Crystal	Method	Remark	Electron barrier [eV]
HgIn(01-12) contact to CaGa4O7(110), coincidence cell 2	ML-r2SCAN+rVV10 with HSE06 band edges	this method failed a lab check	0.89
β-Co(100) contact to K2MgH4(001)	ML-r2SCAN+rVV10 with HSE06 band edges	this method failed a lab check	1.05